# Approximate values from a learned model for real and hypothetical materials

When copper at the silicon position (CuSi) in orthorhombic Sr3SiO (space group Pnma) is calculated with ML-HSE06 (remark: further charges may be stable), the charge-state transition level (+/0) referenced to the VBM is 0.17 eV.
When the Cd0.9375Zn0.0625Se/Mg0.5625Cd0.4375S heterojunction, (001) orientation, at the in-plane lattice constant of Zn0.625Cd0.375Se is calculated with ML-HSE06 with spin–orbit coupling (remark: this method failed a lab check), the band offset VBM(Zn0.0625Cd0.9375Se) − VBM(Cd0.4375Mg0.5625S) is 1.10 eV.
When monoclinic AuFe2Zn7Y4Ca (space group C2/m) is calculated with ML-r2SCAN, quasi-harmonic to first order, the direction-averaged linear expansion coefficient αL(300 K) computed with the r2SCAN functional is 15.1 ppm/K.
We ran ML-PBEsol on tetragonal Mg-Pd-Al compound MgPd6Al (space group P4/mmm) and found that its electrical resistivity at 300 K is 15.8 micro-ohm cm.
When 1L HfS2 on a Sn(101) electrode is calculated with ML-r2SCAN+rVV10, the unrelaxed work of separation W_sep is 0.39 J/m^2.
When orthorhombic magnesium nickel ruthenium oxide (MgNiRuO4) (space group Imma) (T = 300 K) is calculated with ML-r2SCAN, the lattice thermal conductivity κl in the absence of isotopic disorder is 24.3 W/(m·K).
When ScZn on a GaN(0001) substrate is calculated with ML-r2SCAN, the interface energy E_int is -0.40 J/m^2.
We ran ML-r2SCAN with HSE06 band edges on tellurium at the bismuth position (TeBi) in monoclinic Bi6ZnO15P2 (space group C2) (remark: further charges may be stable) and found that its charge-state transition level (+/0) referenced to the VBM is 3.22 eV.
We ran ML-r2SCAN+rVV10 on tetragonal Y2H5C8N15 (space group P-4m2) and found that its predicted band gap is 3.58 eV.
We ran ML-r2SCAN on monoclinic Mn-Ni-Au compound Mn2Ni3Au6 (space group C2/m) and found that its modulus of rigidity is 43.3 GPa.
We ran ML-r2SCAN with HSE06 band edges on chromium at the yttrium position (CrY) in monoclinic Ca4YO10B3 (space group Cm) (remark: further charges may be stable) and found that its charge-state transition level (0/-) referenced to the VBM is 4.10 eV.
When monoclinic strontium rhenium hydride (SrReH9) (space group Pc) is calculated with ML-r2SCAN, the CBM effective mass is 1.64 m_0.